Estimates only: a machine-learned model predicted what each named method would give, and no value below is a calculation or measurement. Some random noise has been added.

With surrogate r2SCAN, the relaxed film-substrate work of separation for Si3N4(0001) (α-silicon nitride structure) coated with Ni(111), with N at 11.6 atoms per nm² at the boundary (remark: not checked against measurements) is 1.9 J/m2.
For Si occupying one O site directly beside one Cu atom in an interstitial position in BeO, the neutral-state binding energy at the surrogate HSE06 level of theory is about 5.17 eV.
Method: surrogate r2SCAN; property: relaxed work of separation (cost per unit area of detaching the film, with the impurity on the more favourable face); structure: the Au(111)/Sr-ended SrVO3(001) (cubic perovskite structure) interface with O at an areal density of 9.1 nm^-2 (remark: not checked against measurements); value: 0.8 J/m2.
Using surrogate HSE06, we find that the cluster binding energy (isolated neutral vacancy and dopants minus the neutral cluster) for a dopant-vacancy complex of composition AsAl3V in germanium is about 3.2 eV.
Going by surrogate r2SCAN, the relaxed work of separation (cost per unit area of detaching the film, with the impurity on the more favourable face) for the K(110)/TaN(110) (rock salt structure) interface after the addition of an amount of S equivalent to 1.67 ML (remark: not checked against measurements) should be 1.3 J/m².
The entry for silicon containing one Au atom in an interstitial position attached to a vacant site bordered by two Bi in substitutional positions records the surrogate HSE06 capture energy (drop in energy on adding one neutral interstitial to the neutral cluster) as 3.85 eV.
Surrogate HSE06 puts the defect-defect binding energy for a pair of adjacent defects in anatase TiO2 comprising substitutional Bi on the Ti site and the Fe-on-Ti substitution (remark: all defects neutral) at 3.2 eV.
At the surrogate HSE06 level, the binding energy (neutral pair relative to its separate neutral parts, positive if bound) for the Cl-on-O substitution immediately neighbouring the Li_Zr substitutional defect in ZrO2 is 6.2 eV.
For TaN(001) (rock salt structure) coated with Ag(111), with 12.3 C atoms per square nanometre at the boundary (remark: this method has passed no lab check, and failed one on pairs that react), surrogate r2SCAN+rVV10 gives the work of adhesion (energy per area to part the interface into relaxed surfaces, leaving the impurity where the energy is lower) as 2.1 J/m2.
Within surrogate r2SCAN, the interfacial segregation energy (energy at the preferred interface site, taking the semiconductor interior as zero) for interstitial S at the Ge(001) face beneath a layer of Yb3Si5 (AlB2 type with ordered vacancies) (remark: an idealized interface) comes to -1.9 eV.
The table lists the surrogate r2SCAN minimum segregation energy (interface minus semiconductor interior, at the most favourable site) for Ru at an interstitial site at the interface between amorphous Nb2O5 and Si(001) (remark: an idealized interface; a learned potential made the glass) as about -0.5 eV.
